Estimates, from a fitted model

Columns: ML-estimated highest phonon frequency [cm-1]; ML-estimated rigidity modulus [GPa]; ML-estimated θ_D [K]
CsSc$_3$S$_8$O$_{21}$: 1161 14.0 280
FeBiO$_2$: 560 38.8 260
Gd$_2$PtNiO$_6$: 642 69 380
KLuBi$_2$Cl$_2$O$_8$: 874 20.7 230
K$_2$NaGdF$_6$: 460 21.5 320
Co3S2: 379 61 430
Nd$_2$FeSbO$_7$: 733 80 460
ScRu$_2$P$_2$: 478 99 410
ZrTe$_7$SiSe$_9$: 401 12.9 170
NaLaO$_2$: 446 43.3 380
O$_7$Si$_2$Sr$_2$Ti: 1007 47.9 490
Bi$_{1.9}$Au$_{0.1}$O$_3$: 637 27.9 230
Ba$_5$NbP$_5$: 366 21.4 220
hexagonal K$_2$I$_9$Mn (P-62m, No. 189): 193 4.49 98
ZrCl$_{2.8413}$Br$_{0.0287}$: 367 10.3 200
P21/c CaZn(SeO3)2: 843 24.9 330